Learned estimates of DFT results for known or invented materials (not first-principles results)

SrZnO2(001)/GdAlO3(100) interface | ML-r2SCAN+rVV10 with HSE06 band edges (remark: 4f levels left out) | valence band discontinuity ΔE_v (positive if higher in SrZnO2) 0.67 eV